The numbers that follow are not calculations or measurements: all are machine-learned estimates of what the specified method would give. Some random noise has been added.

The ML-estimated HSE06 hybrid DFT prediction for the interstitial binding energy (relative to the existing neutral cluster and a distant neutral interstitial, positive if bound) of the H interstitial added to a dopant-vacancy complex of composition B4V in silicon (Si) is 3.0 eV.
The table lists the ML-estimated HSE06 hybrid DFT interstitial binding energy (relative to the existing neutral cluster and a distant neutral interstitial, positive if bound) for the complex formed when the Cu interstitial joins a vacancy whose nearest neighbours include three Ga in Si as about 2.3 eV.
The ML-estimated HSE06 hybrid DFT value of the interstitial detachment energy (cost of moving the added interstitial far from the cluster, all species neutral) for a monovacancy with four N substituted in its first shell in Ge after capturing a single H interstitial is 2.27 eV.
Based on ML-estimated HSE06 hybrid DFT, the total binding energy (fully separated minus clustered, neutral charge states throughout) for the PSnV complex in diamond-cubic Ge (Fd-3m, cubic) is estimated at about 2.4 eV.
The ML-estimated HSE06 hybrid DFT prediction for the binding energy (positive if they attract) (between neutral defects) of the H-Li pair (H_Si–Li_i) in diamond cubic Si is 1.78 eV.
[ML-estimated HSE06 hybrid DFT] The cluster binding energy (isolated neutral vacancy and dopants minus the neutral cluster) for a vacancy whose nearest neighbours include two Te and two Ga in diamond cubic Si (Fd-3m) is 8.3 eV.
